Machine-learning estimates, not calculations

Compound, Case, Method, "Binding energy (Ta_{Hf}[0] + vanadiumᵢ[-] -> (Ta_{Hf}–vanadiumᵢ)[-], > 0 is attractive) [eV]"
m-HfO₂, defect pair of an interstitial vanadium atom and tantalum replacing hafnium, surrogate HSE06, 0.74